Rough figures, taken from calculations and perturbed at random.

With approximate hybrid DFT (HSE06), the bulk-to-interface segregation energy ΔE_seg (In0.5Ga0.5As bulk reference) for F as an interstitial at the interface of In0.5Al0.5As on In0.5Ga0.5As(001) (1.44×10¹⁴ per cm²) is -0.7 eV.
The diffusion activation energy Q that approximate DFT (r2SCAN) assigns to migration of the Mg_{Ni}–V_{Ni} pair in fcc Ni is about 2.76 eV.
Q: What is the approximate hybrid DFT (HSE06) metastable transition level ε(+/0) measured down from the CBM for the aluminum-lanthanum pair (Al_{Si}–La_{Zr}) in zircon-type O4SiZr (remark: the host may rearrange around Al_Si–La_Zr(+1))? A: about 5.1 eV.
For InP/In0.5Al0.1875Ga0.3125As on InP(110), approximate HSE06 + SOC gives the CBO (In0.5Al0.1875Ga0.3125As relative to InP) as -0.1 eV.
The predicted relative energy when substituting for Al in the first Al0.5Ga0.5As atomic layer (main interface site = 0) for In in place of Al or Ga at the interface of Al0.5Ga0.5As on GaAs(001) (1.56×10¹⁴ per cm²), using approximate DFT (r2SCAN), is about 0.03 eV.
For reference, the approximate hybrid DFT (HSE06) band offset shift (In0.25Ga0.75As − GaAs) for the Al-on-Ga or Al-on-In substitutional defect at the interface of In0.25Ga0.75As on (001) GaAs (1.56×10¹⁴ per cm²) is 0.01 eV.
[approximate hybrid DFT (HSE06)] The highest saddle-point energy for solute jumps for migration of the Si_{Y}–V_{Y} pair in rhombohedral FOY (charge state -2) is about 2.37 eV.
The value we adopt for the approximate r2SCAN+rVV10 with HSE06 band edges CBO (SnO relative to HfS2) of a SnO/HfS2 van der Waals heterostructure is 2.98 eV.
For a system consisting of Li in an interfacial interstitial site of the Ge-on-Si0.25Ge0.75(001) heterostructure (1.59×10¹⁴ per cm²) (remark: the alloy is an ordered stand-in), the approximate DFT (r2SCAN) dopant energy in bulk Ge relative to bulk Si0.25Ge0.75 is about 0.13 eV.
For a system consisting of a PtSe2/SnSb2Te4 van der Waals heterostructure (remark: this method failed a lab check: barrier for holes), the approximate r2SCAN+rVV10 with HSE06 band edges VBO (SnSb2Te4 relative to PtSe2) is 0.3 eV.
Method: approximate r2SCAN with HSE06 band edges; property: p-SBH; structure: Ti3Hf on amorphous SiO2 (remark: a learned potential made the glass; doubtful); value: 5.3 eV.
The short answer is that the approximate r2SCAN (VASP, relaxed) electron injection barrier shift for wide sample 1 of an amorphous Ti0.50Si0.50 contact on Si with Se at interstitial site 1 of the film (neighbours: 4 Ti, 6 Si) is about -0.07 eV.
Approximate DFT (r2SCAN) predicts the band offset shift (In0.5Al0.5P − In0.5Ga0.5P) for interstitial H at the In0.5Al0.5P/In0.5Ga0.5P(001) interface (1.55×10¹⁴ per cm²) to be about -0.02 eV.
The approximate r2SCAN+rVV10 with HSE06 band edges prediction for the VBO (MoTe2 relative to CF) of a CF/MoTe2 van der Waals heterostructure (remark: this method failed a lab check: barrier for holes) is 4.33 eV.
This section concerns interstitial Cl at the In0.25Ga0.75N/GaN(0001) interface (2.85×10¹⁴ per cm²), whose bulk-to-interface segregation energy ΔE_seg (GaN bulk reference) in approximate DFT (r2SCAN) is about -1.28 eV.
In approximate r2SCAN+rVV10 with HSE06 band edges, the CBO (HfO2 relative to ZnSe) associated with ZnSe(100) covered by tetragonal HfO2(001) is 0.75 eV.
This section concerns the Si0.0625Ge0.875Sn0.0625–Ge heterointerface on Ge(001), whose CBO (Ge relative to Si0.0625Ge0.875Sn0.0625) in approximate HSE06 + SOC is 0.13 eV.
